Estimated by a model fitted to DFT

Q: What does ML-HSE06 give for a F_O substitution next to interstitial copper in polar orthorhombic HfO2?
A: The Fermi-level-dependent binding energy at the host's own trapped hole's level is -0.56 eV.

Task: estimate the surrogate HSE06 result for substitutional W on the In sublattice beside Cd on the In site in InGaZnO4 (space group P2/m) (an ordered alloy).
Answer: energy gain upon Cd_In(-1) + W_In(+2) → Cd_In–W_In(+1) 0.82 eV

Task: estimate the ML-estimated HSE06 result for the Ge_W-N_S pair in 2H-WS2.
Answer: energy lowering upon pairing, Ge_W(-2) + N_S(-1) → Ge_W–N_S(-3) -1.04 eV

Q: What does estimated HSE06 give for a nearest-neighbor pair of a Si_Ga substitution and Na at a Ga site in β-Ga2O3?
A: The complex binding energy with E_F at mid-gap is 0.99 eV.

Q: What does ML-estimated HSE06 give for La substituting for Hf directly beside the As_O substitutional defect in HfZrO4 (space group Pc) (an ordered alloy)?
A: The pair binding energy at total charge +6 is 1.64 eV.

Q: What does estimated HSE06 give for a single O interstitial next to C on the As sublattice in zinc-blende BAs?
A: The binding energy of the -1 complex is 0.71 eV.

Q: What does ML-predicted HSE06 give for a complex of silver in place of one silicon atom and boron at a silicon site in c-Si?
A: The binding energy of the -1 complex is 0.27 eV.

Q: What does estimated HSE06 give for Fe in place of one Ti atom beside Cu replacing a Ti atom in tetragonal SrTiO3 (space group I4/mcm)?
A: The binding energy (positive if they attract) (Cu_Ti(0) + Fe_Ti(+1) → Cu_Ti–Fe_Ti(+1)) is 0.3 eV.

Q: What does estimated HSE06 give for the Br_C-Si_C complex in 4H-SiC (space group P63mc)?
A: The binding energy for Br_C(+3) + Si_C(0) → Br_C–Si_C(+3) is -0.02 eV.

Q: What does ML-predicted HSE06 give for Br at an O site beside Al replacing a Sn atom in alpha-SnO?
A: The association energy for Al_Sn(-1) + Br_O(+1) → Al_Sn–Br_O(0) is 0.57 eV.

Q: What does ML-HSE06 give for B on N's site next to interstitial Cl in h-BN (space group P63/mmc)?
A: The binding energy (positive if they attract) (B_N(0) + Cl_i(+1) → B_N–Cl_i(+1)) is 2.03 eV.

Task: estimate the estimated HSE06 result for P on Ge's site next to interstitial Cr in Ge-I.
Answer: binding energy (positive if they attract) (P_Ge(+1) + Cr_i(0) → P_Ge–Cr_i(+1)) 0.27 eV

Q: What does ML-estimated HSE06 give for the Br_As substitutional defect and the Mn_i defect on neighbouring sites in zinc-blende GaAs (space group F-43m)?
A: The E_B (neutral) is 0.51 eV.

Q: What does estimated HSE06 give for Cd occupying one Si site directly beside the V_Hf defect in HfSiO4 (space group I41/amd)?
A: The neutral-state association energy is 2.36 eV.

Task: estimate the surrogate HSE06 result for Ta replacing an Al atom next to a Be interstitial in corundum (Al2O3).
Answer: binding energy (attraction positive) for Ta_Al(-1) + Be_i(0) → Ta_Al–Be_i(-1) 1.88 eV

Q: What does estimated HSE06 give for the Ca_Mo-N_S complex in bulk 2H-MoS2?
A: The neutral binding energy is 0.9 eV.